Tl2Cu2BaNiP2S2 [Pmma] by ML-r2SCANh -> ΔH_f -0.69 eV/atom
BaLaCu2Si6 [Fm-3m] by ML-r2SCANh -> ΔH_f -0.32 eV/atom
Rb2KAlF6 [Fm-3m] by ML-r²SCAN -> ΔH_f -3.46 eV/atom
TiFe4Si3 [Amm2] by ML-r²SCAN -> ΔH_f -0.32 eV/atom
NaSeN12 [P6/mmm] by ML-r²SCAN -> ΔH_f 0.26 eV/atom
ordered Cs0.75Rb0.25Br [Cmmm] by ML-r2SCAN+rVV10 -> ΔH_f -2.01 eV/atom
Cs2KCd2Cl7 [I4/mmm] by ML-r2SCAN+rVV10 -> ΔH_f -1.91 eV/atom
Ba3F2P4 [Pmmn] by ML-r2SCAN+rVV10 -> ΔH_f -2.06 eV/atom
Tl2Rh5O10 [P2_1/m] by ML-r²SCAN -> ΔH_f -0.92 eV/atom
TlGa2 [P-3m1] by ML-GGA-PBEsol -> ΔH_f 0.11 eV/atom
Cs3TlNd2O6 [C2/m] by ML-r²SCAN -> ΔH_f -2.20 eV/atom
ordered Sc0.75In0.25N [P-3m1] by ML-HSE06 -> ΔH_f -1.40 eV/atom
Sr5Mg15In4Ag2Au6 [P-3] by ML-r²SCAN -> ΔH_f -0.44 eV/atom
Ra4Ca2Zn9O12 [P1] by ML-r²SCAN -> ΔH_f -1.98 eV/atom
ordered In3.5Ga0.5Bi [C2/c] by ML-r2SCAN+rVV10 -> ΔH_f 0.05 eV/atom
Np6Te16Os3O8 [P4/mmm] by ML-r²SCAN -> ΔH_f -1.38 eV/atom
As4(P2Se6)3 [P-1] by ML-r2SCAN+rVV10 -> ΔH_f -0.11 eV/atom
GeSb3Se6 [R3] by ML-vdW-DF3-opt2 -> ΔH_f -0.15 eV/atom
Li7Co15Ir2Rh7 [P-3m1] by ML-r²SCAN -> ΔH_f -0.02 eV/atom
Zr8Ga2Si17B6 [P6/mmm] by ML-r²SCAN -> ΔH_f -0.47 eV/atom
RaBaTi2O6 [P4/mmm] by ML-HSE06 -> ΔH_f -3.14 eV/atom
Ga3Fe4SiPd4 [I4mm] by ML-revTPSS -> ΔH_f -0.33 eV/atom
La6YbZn45In2Pd7 [Cmcm] by ML-r²SCAN -> ΔH_f -0.40 eV/atom
Gd4In10S17 [Cmc21] by ML-r²SCAN -> ΔH_f -1.19 eV/atom